formula  functional  result
CrN(100)/cubic C(111) heterojunction  ML-r²SCAN+rVV10 with HSE06 band edges  VBO (CrN − C) 0.0 eV
cubic C(110)/Ta3N5(001) heterojunction  ML-r²SCAN+rVV10 with HSE06 band edges  VBO (C − Ta3N5) 0.4 eV
BP(110)/Sr3GaN3(10-11) heterojunction  ML-r²SCAN+rVV10 with HSE06 band edges  VBO (BP − Sr3GaN3) -0.2 eV
cubic PbTiO3(110)/Ca3BN3(110) heterojunction  ML-r²SCAN+rVV10 with HSE06 band edges  VBO (PbTiO3 − Ca3BN3) -2.0 eV
P3121 BeF2(10-11) on R-3m AgInO2(01-12)  ML-r²SCAN+rVV10 with HSE06 band edges  VBO (BeF2 − AgInO2) -4.9 eV
SrO(100)/Bi2O3(10-1) heterojunction  ML-r²SCAN+rVV10 with HSE06 band edges  VBO (SrO − Bi2O3) -0.3 eV
Y2GeO5(20-1)/RbMnF3(100) heterojunction  ML-r²SCAN+rVV10 with HSE06 band edges  VBO (Y2GeO5 − RbMnF3) -0.6 eV
I4/mmm Ba2SnO4(001) on Fd-3m Si(110)  ML-r²SCAN+rVV10 with HSE06 band edges  VBO (Ba2SnO4 − Si) -2.5 eV